Formula	Space group	Theory	Permittivity at 633 nm (ε2)
tetragonal Pt2EuAs2	P4/nmm	ML-r2SCAN	12.4
Ir$_{12}$Sn$_{12}$Ni$_4$In$_3$La$_8$Li	P-4m2	ML-r2SCAN	15.1